These calculated values have been blurred a little, so none is exact

Compound  Space group  Case  Functional  Remark  Result
wurtzite ZnO  -  Na_Zn-S_O pair  approximate HSE06  a level of Na_Zn may be missing  binding energy, neutral complex from neutral partners 0.68 eV
4H-SiC  -  nearest-neighbour configuration of the Mg_Si substitutional defect and one Si atom in place of a host C atom  approximate HSE06  -  charge-conserving binding energy for Mg_Si(-1) + Si_C(0) → Mg_Si–Si_C(-1) 0.63 eV
α-Al2O3  -  O interstitial beside an O atom at an interstitial site  approximate HSE06  -  energy gain upon O_i(+1) + O_i(+1) → O_i–O_i(+2) 0.56 eV
zircon-type HfSiO4  -  substitutional Si on the Hf site directly beside a single Y atom replacing Hf  approximate HSE06  -  fixed-charge binding energy for Si_Hf(+1) + Y_Hf(-1) → Si_Hf–Y_Hf(0) 0.79 eV
diamond  -  B_C-C_i complex  approximate HSE06  -  association energy for B_C(-1) + C_i(+1) + h⁺ → B_C–C_i(+1) 3.03 eV
m-HfO2  -  Lu at a site normally held by Hf directly beside Sr occupying one Hf site  approximate HSE06  the host may rearrange around Lu_Hf–Sr_Hf(0); the host may rearrange around Sr_Hf(0)  binding energy in the neutral charge state 0.2 eV
rutile TiO2  -  Nb on Ti's site next to a vacancy of Ti  approximate HSE06  sensitive to the host's soft mode; the host may rearrange around Nb_Ti–v_Ti(+1); the host may rearrange around v_Ti(0)  binding energy (positive if they attract) (Nb_Ti(+1) + v_Ti(0) → Nb_Ti–v_Ti(+1)) 0.09 eV
crystalline InGaZnO4, with Ga and Zn ordered in rows  -  Sn on Ga's site next to interstitial O  approximate HSE06  Sn_Ga–O_i(+1) is lower with its parts further apart  binding energy of the +1 complex 0.07 eV
wurtzite AlN  -  single Hf atom replacing Al paired with one Ti atom in place of a host Al atom at nearest-neighbour distance  approximate HSE06  -  Fermi-level-dependent binding energy at the conduction band's bottom 1.06 eV
β-Ga2O3  -  Ca-on-Ga substitution with substitutional Al on the Ga site as its nearest neighbour  approximate HSE06  -  binding energy in the neutral charge state 0.01 eV
h-BN  -  nearest-neighbour pair of one Mg atom in place of a host B atom and the Mg-on-B substitution  approximate HSE06  Mg_B–Mg_B can rearrange into a lower defect  binding energy, neutral complex from neutral partners 3.01 eV
wurtzite GaN  -  beryllium in place of one gallium atom beside a B_Ga substitution  approximate HSE06  -  pair binding energy at total charge -1 0.45 eV
germanium  -  V_Ge defect next to one B atom in place of a host Ge atom  approximate HSE06  -  binding energy evaluated at the valence band's top -0.14 eV
monoclinic ZrO2  -  complex of Ge substituting for Zr and Sr replacing a Zr atom  approximate HSE06  the host may rearrange around Ge_Zr–Sr_Zr(0); the host may rearrange around Sr_Zr(0)  binding energy in the neutral charge state 1.19 eV
c-In2O3  -  complex of a C_O substitution and a vacant O site  approximate HSE06  -  Fermi-level-dependent binding energy at the conduction band's bottom 1.33 eV
HfZrO4  Pc  single Al atom replacing Zr paired with Al substituting for Hf at nearest-neighbour distance, an ordered alloy  approximate HSE06  the host may rearrange around Al_Hf–Al_Zr(0)  charge-neutral pair binding energy 0.92 eV
cubic Y2O3  -  substitutional F on the O site paired with Zr at a site normally held by Y at nearest-neighbour distance  approximate HSE06  -  binding energy (attraction positive) for F_O(0) + Zr_Y(+1) → F_O–Zr_Y(+1) 0.32 eV
α-quartz SiO2  -  substitutional Al on the Si sublattice next to a Na_i interstitial  approximate HSE06  -  binding energy of the complex formed via Al_Si(-1) + Na_i(+1) → Al_Si–Na_i(0) 0.75 eV
silicon  -  C on the Si site next to a C interstitial  approximate HSE06  -  neutral binding energy 0.94 eV
β-Si3N4  P63/m  B_Si-C_Si complex  approximate HSE06  -  binding energy (positive if they attract) (B_Si(0) + C_Si(+1) → B_Si–C_Si(+1)) 0.84 eV
zinc-blende InP  -  Mg on the In site paired with substitutional S on the P sublattice  approximate HSE06  -  Fermi-level-dependent binding energy at the valence band's top 0.75 eV
Si2N2O  Cmc21  Al_Si-N_O complex  approximate HSE06  -  defect-pair binding energy for Al_Si(-1) + N_O(0) → Al_Si–N_O(-1) -0.37 eV
bixbyite Sc2O3  -  F_O substitutional defect paired with substitutional Si on the Sc site at nearest-neighbour distance  approximate HSE06  -  binding energy of the pair in charge state +2 0.51 eV